Wherever a method is named below, the value is a machine-learned estimate of what it would give, not a calculation or measurement. Some random noise has been added.

For gold on the zirconium site adjacent to antimony on the zirconium site in monoclinic zirconium dioxide (No. 14), the pair binding energy (neutral pair from neutral constituents, isolated defects minus complex) expected from ML-estimated hybrid DFT (HSE06) is 3.6 eV.
With the ML-estimated hybrid DFT (HSE06) functional, the Eb (positive means attraction) for neutral defects for the phosphorus–tin complex (P(O)–Sn(Sc)) in cubic Sc2O3 works out to 3.3 eV.
ML-estimated hybrid DFT (HSE06) | a Sn–C defect pair (Sn_Ca–C_i) in calcium fluoride CaF2 (#225) | pairing energy (neutral defects, positive means attraction) | 4.33 eV
As for a Si vacancy complexed with a Cu dopant on a Si site in 3C-SiC (F-43m), the association energy (neutral defects, energy cost of separating the pair) with ML-estimated hybrid DFT (HSE06) comes out at 0.5 eV.
If you need the binding energy (positive if they attract) (between neutral defects) for the P_Ge–Sc_i complex in quartz-type germanium dioxide, ML-estimated hybrid DFT (HSE06) gives 0.3 eV.
Next is the H–Zn complex (H(O)–Zn(Si)) in HfSiO₄ (I4₁/amd, tetragonal), where ML-estimated hybrid DFT (HSE06) puts the binding energy (positive if they attract) (between neutral defects) at 2.7 eV.
Method: ML-estimated hybrid DFT (HSE06); property: binding energy of the complex (neutral defects, positive if bound); structure: F at the O position complexed with vanadium at the Mg position in MgO (Fm-3m); value: about 0.7 eV.
With the ML-estimated hybrid DFT (HSE06) functional, the binding energy for the 1NN complex of one Ni atom in place of a host W atom with a vacant W site in ML WSe$_2$ (remark: all defects neutral) works out to about 0.5 eV.
At the ML-estimated hybrid DFT (HSE06) level, the complex binding energy (neutral defects, positive = bound) for Sn on In's site next to Ta on In's site in InGaZnO4 (P2/m, an ordered alloy) is -0.5 eV.
